Task: estimate the ML-r2SCAN, from the Fermi surface result for Li3NbIn6CuNi3 (Cm).
Answer: average unscreened plasma frequency 3.25 eV

Task: estimate the ML-r2SCAN with HSE06 band edges result for the VNi2Ga–H-terminated diamond(100) interface (remark: this method failed a lab check).
Answer: electron injection barrier 4.91 eV

Task: estimate the ML-r2SCAN+rVV10 result for amorphous Al35.7Si6.5Ba1.3O33.3N23.1 (remark: a learned potential made the glass).
Answer: mass density (ρ) 3.20 g/cm^3

Q: What does ML-r2SCAN+U give for Pb3Cu8ZnO8 (C2)?
A: The direction-averaged coefficient of linear thermal expansion (CLTE) at room temperature is 6.1 ppm/°C.

Task: estimate the ML-r²SCAN result for Rb2TiWN4 (I-4).
Answer: electron band mass 0.65 m0

Q: What does ML-HSE06 + spin-orbit coupling give for GaAs0.0625Sb0.9375/Al0.1875Ga0.8125Sb on GaAs(001) (remark: this method failed a lab check)?
A: The Ec(Al0.1875Ga0.8125Sb) - Ec(GaAs0.0625Sb0.9375) is -0.05 eV.

Task: estimate the ML-r2SCAN+rVV10 result for Fm-3m SrCl2(110) on R-3m Ba3Nb2O8(01-12) (remark: this method failed a lab check).
Answer: work per unit area to separate the interface into two free surfaces 0.79 J/m²

Task: estimate the ML-r²SCAN result for La2Sn5 on AlSb(110).
Answer: interfacial energy σ 0.13 J/m²

Q: What does ML-r²SCAN give for Zr30AlBi18Mg5 (R-3m)?
A: The shear modulus is 51 GPa.

Task: estimate the ML-r2SCAN+rVV10 result for Fm-3m Cu(100) on I-42d CuInSe2(101) (remark: this method failed a lab check).
Answer: work per unit area to separate the interface into two free surfaces 1.47 J/m²

Task: estimate the ML-r²SCAN result for ZrPd4Ge6 (P21/m).
Answer: shear modulus 46.6 GPa

Q: What does ML-GGA-PBEsol give for TcRuSb (R-3)?
A: The formation energy from the elements is 0.04 eV atom⁻¹.

Q: What does ML-r2SCAN+rVV10 give for RbCuWTe4 (I-4)?
A: The mh is 0.89 m0.

Task: estimate the ML-r2SCAN+U on a learned potential's paths result for migration of the Ni vacancy in NiAu2O4 (I41md) (ion charge: 2, path: the easiest).
Answer: diffusion energy barrier 1.33 eV

Task: estimate the ML-r2SCAN+rVV10 with HSE06 band edges result for Fm-3m TaN(100) deposited on Fm-3m PbTe(100) (remark: this method failed a lab check).
Answer: electron injection barrier -0.65 eV

Task: estimate the ML-r2SCAN with hybrid band edges result for an a-Sn0.9Si0.1O1.22N0.52 gate dielectric on ML MoS2 (remark: a learned potential made the glass; this method failed a lab check).
Answer: conduction-band offset ΔEc (Sn0.9Si0.1O1.22N0.52 relative to MoS2) -0.18 eV